Machine-learning estimates, not calculations

{"formula": "2H-tungsten diselenide", "sg": "No. 194", "case": "interstitial Ni atom adjacent to a Na substitutional on W", "xc": "ML-estimated DFT-HSE06", "binding energy (positive if they attract) (Fermi level at mid-gap) [eV]": 1.47}
{"formula": "4H-silicon carbide", "case": "interstitial N atom adjacent to a Sc substitutional on Si", "xc": "estimated DFT-HSE06", "binding energy (positive if they attract) (between neutral defects) [eV]": 1.69}
{"formula": "w-aluminum nitride", "case": "W substitutional on Al adjacent to a Hf substitutional on Al", "xc": "ML-DFT-HSE06", "binding energy (positive if they attract) (Fermi level at the conduction band's bottom) [eV]": 1.36}
{"formula": "monoclinic HfO2", "sg": "P21/c", "case": "Cd on Hf's site next to S on O's site", "xc": "estimated DFT-HSE06", "remark": "shallow levels aren't counted", "transition level above valence band (+2/0) [eV]": 2.21}
{"formula": "monoclinic zirconia", "sg": "No. 14", "case": "Zn substitutional on Zr adjacent to a Cl substitutional on O", "xc": "ML-estimated DFT-HSE06", "remark": "shallow levels aren't counted", "transition level above valence band (+3/+1) [eV]": 0.65}
{"formula": "2H-molybdenum disulfide", "case": "Re substitutional on Mo adjacent to an Al substitutional on Mo", "xc": "ML-DFT-HSE06", "binding energy (positive if they attract) (between neutral defects) [eV]": 1.37}
{"formula": "rock salt magnesium oxide", "case": "Sc substitutional on Mg adjacent to a Ga substitutional on O", "xc": "ML-DFT-HSE06", "remark": "shallow levels aren't counted", "transition level below conduction band (+6/+4) [eV]": 5.59}
{"formula": "InGaZnO4", "sg": "P2/m", "case": "Al on In's site next to Ti on Ga's site, an ordered alloy", "xc": "ML-predicted DFT-HSE06", "binding energy (positive if they attract) (between neutral defects) [eV]": 0.06}
{"formula": "C", "sg": "Fd-3m", "case": "In on C's site next to a vacancy of C", "xc": "ML-DFT-HSE06", "remark": "shallow levels aren't counted", "transition level below conduction band (-1/-2) [eV]": 1.73}
{"formula": "wurtzite GaN", "sg": "P63mc", "case": "Na on Ga's site next to interstitial F", "xc": "ML-DFT-HSE06", "binding energy (positive if they attract) (Na_Ga(0) + F_i(+1) → Na_Ga–F_i(+1)) [eV]": 1.61}
{"formula": "Al2O3", "sg": "C2/m", "case": "Ni migration by the vacancy mechanism, θ-phase, on Al's site, paired with a vacancy of Al, charge -2", "xc": "ML-DFT-r2SCAN", "migration barrier [eV]": 2.71}
{"formula": "β-gallium oxide", "sg": "No. 12", "case": "Zn substitutional on Ga adjacent to a C substitutional on Ga", "xc": "estimated DFT-HSE06", "binding energy (positive if they attract) (C_Ga(+1) + Zn_Ga(-1) → C_Ga–Zn_Ga(0)) [eV]": 0.74}